Predictions of a model fitted to DFT for possibly hypothetical materials (not simulated directly):

We ran ML-DFT-r2SCAN on the (11-20) surface of Hf5Sc6NiAgBi5 (R3m) and found that its surface energy per unit area is 1.2 J m⁻².
We ran ML-r2SCAN with HSE06 band edges on a Sb_Te center in ordered CsTe0.5S1.5 (P21/c) (optimal growth conditions for forming the defect) (remark: further charges may be stable) and found that its energy of defect formation with the Fermi level at the gap centre is 0.7 eV.
We ran ML-DFT-r2SCAN on YVGe (I4/mmm) and found that its E_form is -0.7 eV atom⁻¹.
When a-Si0.85B0.15OxNy (N/(N+O) = 0.43) is calculated with ML-DFT-r2SCAN (remark: a learned potential made the glass), the static dielectric constant is 5.4.